Machine-learning estimates, not calculations

{"formula": "monoclinic HfO2", "case": "interstitial Mn diffusion, q = 0", "xc": "estimated r2SCAN", "migration barrier [eV]": 2.41}